Estimated by a model fitted to DFT

Compound, Space group, System, Method, Result
3C-SiC, -, nearest-neighbor pair of a V_C vacancy and substitutional chlorine on the carbon sublattice, ML-predicted HSE06, binding energy with pair and constituents neutral 1.94 eV
monoclinic ZrO2, -, chromium interstitial beside hafnium substituting for zirconium, ML-HSE06, "energy lowering upon pairing, Hf_Zr(0) + Cr_i(-2) → Hf_Zr–Cr_i(-2) 0.09 eV"
Al, Fm-3m, "vacancy-mediated Sr diffusion, fcc, on Al's site, paired with a vacancy of Al", ML-r2SCAN, hopping barrier for long-range diffusion 1.36 eV
h-BN, P63/mmc, O-on-N substitution as a nearest neighbour of Nb substituting for B, surrogate HSE06, pair binding energy at total charge -1 3.85 eV